Learned estimates of DFT results for possibly hypothetical materials (not simulated directly)

crystal	space group	theory	mean electron effective mass [m_e]
LiZnInS3	R3m	ML-r2SCAN meta-GGA	0.28
AgCuHgSiSe4	I-4	ML-r2SCAN meta-GGA	0.077
Ca2AlNbO6	P21/c, No. 14	ML-r²SCAN+rVV10	1.62
scheelite lutetium(III) phosphate	-	ML-r2SCAN meta-GGA	1.75
Cs2LiYCl6 (caesium lithium yttrium chloride)	Fm-3m, No. 225	ML-r²SCAN+rVV10	2.06
InTlRhF6	P312, No. 149	ML-r2SCAN meta-GGA	11.7
LaZn2Bi3As2O5	P-1, No. 2	ML-r2SCAN meta-GGA	0.31
MgAl2SiP4	P-42m	ML-r²SCAN+rVV10	0.34